{"compound": "Ga(010) on Hf-ended SrHfO3(010) (orthorhombic perovskite structure)", "method": "ML-r²SCAN+rVV10 with HSE06 band edges", "electron barrier [eV]": 2.4}
{"compound": "interface of β-(AlxGa1−x)2O3 (x = 0.375) with β-(AlxGa1−x)2O3 (x = 0.75), (001) orientation, at the in-plane lattice constant of β-Ga2O3", "method": "an ML model of a dielectric-dependent hybrid+SOC", "remark": "this method failed a lab check", "electron barrier from the first layer into the second [eV]": 0.6}